{"compound": "LiSe3", "space_group": "C2", "method": "ML-r2SCAN+rVV10", "average electron effective mass [m₀]": 0.4}
{"compound": "monolayer PtTe2 supported on Pt(100)", "method": "ML-r2SCAN+rVV10 with HSE06 band edges", "remark": "this method failed a lab check", "n-type Schottky barrier [eV]": 1.0}
{"compound": "NaBiNb4O4F16", "space_group": "C2", "method": "ML-DFT-r2SCAN", "estimated band gap Eg [eV]": 4.6}
{"compound": "La3Al5Cu6S15", "space_group": "P3221", "method": "ML-DFT-r2SCAN", "average electron effective mass [m₀]": 3}
{"compound": "amorphous Sn60Nb40 oxide", "method": "ML-r2SCAN+rVV10", "remark": "a learned potential made the glass", "Young's modulus E [GPa]": 103}
{"compound": "Al2O3-SiO2-Nb2O5 glass (41.8 mol% Al2O3 and 7.5 mol% Nb2O5, balance SiO2)", "method": "ML-DFT-r2SCAN", "remark": "a learned potential made the glass", "εs": 7.2}
{"compound": "Te40S36Ge24 glass", "method": "an ML model of a learned potential", "volumetric mass density [g/cm3]": 4.1}
{"compound": "Mo(110)/Bi2O3(−101) interface", "method": "ML-r2SCAN+rVV10 with HSE06 band edges", "n-type Schottky barrier [eV]": 1.2}
{"compound": "Ca6ScAl2Cu8", "space_group": "P4/mmm", "method": "ML-DFT-r2SCAN", "plasma frequency ωp [eV]": 4.4}
{"compound": "Al0.6Si0.4OxNy glass (N/(N+O) = 0.28)", "method": "an ML model of a learned potential", "volumetric mass density [g/cm3]": 2.8}
{"compound": "Sc2Au2Al", "space_group": "P4/mbm", "method": "ML-DFT-r2SCAN", "estimated band gap Eg [eV]": 0.0}
{"compound": "monoclinic MoO2(010) on Ge(100), fit 3", "method": "ML-r2SCAN+rVV10", "remark": "this method failed a lab check", "interface separation energy [J m-2]": 1.2}
{"compound": "HoNSi", "space_group": "Pnma", "method": "ML-DFT-r2SCAN", "remark": "4f levels left out", "estimated band gap Eg [eV]": 0.0}
{"compound": "Al0.25Ga0.75N/In0.125Al0.3125Ga0.5625N heterojunction, strained to Al0.25Ga0.75N (0001)", "method": "ML-HSE06 + SOC", "remark": "this method failed a lab check", "CBO (In0.125Al0.3125Ga0.5625N − Al0.25Ga0.75N) [eV]": -0.3}
{"compound": "ZnSnO3", "space_group": "R-3", "system": "(11-20) surface", "method": "ML-r2SCAN+rVV10", "ionization potential [eV]": 7.2}
{"compound": "bilayer Ca(OH)2(H2O)", "method": "ML-r2SCAN+rVV10", "remark": "this method failed a lab check", "separation work [J m-2]": 0.58}
{"compound": "vanadyl arsenate", "space_group": "I-42m", "method": "ML-DFT-r2SCAN", "ε(0)": 13}
{"compound": "Ag6GeO4(SO4)", "space_group": "I41/amd", "system": "at T = 300 K", "method": "ML-DFT-r2SCAN", "isotope-pure lattice thermal conductivity (LTC) [W m-1 K-1]": 1.1}
{"compound": "GaMn on a-ZrO2", "method": "ML-DFT-r2SCAN", "remark": "a learned potential made the glass", "unrelaxed interfacial separation energy per unit area [J m-2]": 0.8}
{"compound": "monolayer HfS2 supported on NiSi2(110)", "method": "ML-r2SCAN+rVV10 with HSE06 band edges", "remark": "this method failed a lab check", "n-type Schottky barrier [eV]": 0.3}
{"compound": "BaF2(110) on NiSb(10-10)", "method": "ML-r2SCAN+rVV10", "remark": "this method failed a lab check", "interface separation energy [J m-2]": 0.3}
{"compound": "SiO2-ZrO2-WO3 glass (42 mol% ZrO2 and 5 mol% WO3, balance SiO2)", "method": "ML-r2SCAN with HSE06's shift", "remark": "a learned potential made the glass; this method failed a lab check", "estimated Tauc band gap [eV]": 5.1}
{"compound": "Y4AuRe3", "space_group": "P4/mmm", "method": "ML-DFT-r2SCAN", "plasma frequency ωp [eV]": 4.3}
{"compound": "Ru2B3 deposited on 4H-SiC(0001)", "method": "ML-r2SCAN with HSE06 band edges", "remark": "this method failed a lab check", "n-type Schottky barrier [eV]": 1.4}
{"compound": "AlP/GaP0.8125Sb0.1875 heterojunction, strained to Cd0.625Mg0.375S (110)", "method": "ML-HSE06 + SOC", "remark": "this method failed a lab check", "VBO (AlP − GaP0.8125Sb0.1875) [eV]": -0.9}
{"compound": "Te", "space_group": "Fm-3m", "system": "dilute Ge solute", "method": "ML-DFT-r2SCAN", "heat of solution ΔH_sol from the pure element [eV]": 0.0}
{"compound": "NaMgIrH6", "space_group": "F-43m", "method": "ML-r2SCAN+rVV10", "estimated band gap Eg [eV]": 4.0}
{"compound": "Li3Ca2Be19P3N12", "space_group": "P21/c", "method": "ML-DFT-r2SCAN", "average electron effective mass [m₀]": 0.6}
{"compound": "β-Al0.5In0.5GaO3/β-Al0.75Ga1.25O3 on β-In0.25Ga1.75O3(010)", "method": "an ML model of a dielectric-dependent hybrid + SOC", "remark": "this method failed a lab check", "VBO (β-Al0.5In0.5GaO3 − β-Al0.75Ga1.25O3) [eV]": 0.1}
{"compound": "Sr2Sc2TaZn8Ge4(211)", "space_group": "P4/mbm", "method": "ML-r2SCAN+rVV10", "surface energy per unit area [J m-2]": 1.2}
{"compound": "Sc3As4Sb2(201)", "space_group": "C2", "method": "ML-DFT-r2SCAN", "E_ads of CO (r2SCAN) [eV]": -0.7}
{"compound": "amorphous Si11Se89", "method": "ML-r2SCAN+D3", "remark": "a learned potential made the glass", "estimated bandgap without tail states [eV]": 1.8}